# ML estimates for materials that may not exist (not simulated directly)

ML-r2SCAN meta-GGA run on Pr3SmPd2Hf2O14 (P-1, #2) finished: enthalpy of formation = -2.9 eV per atom
ML-r2SCAN with HSE06's shift run on amorphous Ni63Ti37 oxide (remark: a learned potential made the glass; this method failed a lab check) finished: predicted Tauc-plot optical bandgap = 3.9 eV